At the ML-DFT-r2SCAN level, intermetallic Hf3SnPt (C2/m) shows an elastic tensor component C44 of 65.2 GPa.
At the ML-DFT-r2SCAN level, intermetallic Ba2CaAu3Sn4 (P-4m2) shows an elastic tensor component C44 of 22.4 GPa.
According to ML-DFT-r2SCAN, KCu2H3Se2O10 (C2/m) has an elastic tensor component C44 of 28.4 GPa.
At the ML-DFT-r2SCAN level, CuZn5 (P4/mmm) shows an elastic tensor component C44 of 55.2 GPa.
At the ML-DFT-r2SCAN level, Zn3Cr16Fe2Hg3Te32 (R3m) shows an elastic tensor component C44 of 20.7 GPa.
At the ML-DFT-r2SCAN level, intermetallic SnCu3Al2 (Cmcm) shows an elastic tensor component C44 of 52.7 GPa.
According to ML-DFT-r2SCAN, intermetallic Zr6Mn5Zn5Ir2 (Cmc21) has an elastic tensor component C44 of 63.5 GPa.
At the ML-DFT-r2SCAN level, intermetallic BaRu2Ga2Mo (P4/mmm) shows an elastic tensor component C44 of 41.7 GPa.